Calculated results with some random noise added

formula & symmetry & case & theory & result \\
\hline
WS2 & P63/mmc & N interstitial with charge -1, bulk 2H & approximate HSE06 & migration enthalpy (within the (0 0 1) plane) 2.72 eV \\
w-AlN & - & Hf on Al's site next to Ti on Al's site & approximate HSE06 & thermodynamic charge transition level (0/-1) from the valence band 4.43 eV \\